1. Cs3KAu2As2 (space group Pm), evaluated at temperature T = 300 K: ML-r²SCAN+rVV10 isotopically pure κph 0.5 W/(m K)
2. Cr3O4 (space group I41/amd), at 300 K: ML-r²SCAN+U isotopically pure κph 18 W/(m K)
3. ZrSbN3 (space group R3c), temperature: 300: ML-r²SCAN+rVV10 isotopically pure average lattice thermal conductivity at room temperature (r2SCAN, BTE) 17 W/(m K)
4. Ba2Sn (space group Pnma), evaluated at temperature T = 300 K: ML-r²SCAN isotopically pure κph 0.8 W/(m K)
5. FePt2ScO6 (space group Cccm), evaluated at temperature T = 300 K: ML-r²SCAN isotopically pure κph 13 W/(m K)
6. GdC3O6 (space group C2/c), at 300 K: ML-r²SCAN isotopically pure κph 2.6 W/(m K)
7. NaInSiO4 (space group I212121), at 300 K: ML-r²SCAN isotopically pure κph 4 W/(m K)
8. Mn2SiO4 (space group Imma), evaluated at temperature T = 300 K: ML-r²SCAN+U isotopically pure κph 7 W/(m K)
9. Ca2SiGeO6 (space group P1), at 300 K: ML-r²SCAN isotopically pure κph 3.1 W/(m K)
10. NiSe (space group P42/m), at 300 K: ML-r²SCAN isotopically pure κph 8 W/(m K)
11. Hf2O(PO4)2 (space group C2/m), evaluated at temperature T = 300 K: ML-r²SCAN isotopically pure κph 6 W/(m K)
12. TlPbV3TeO10F2 (space group P212121): ML-r²SCAN isotopically pure average lattice thermal conductivity at room temperature (r2SCAN, BTE) 0.7 W/(m K)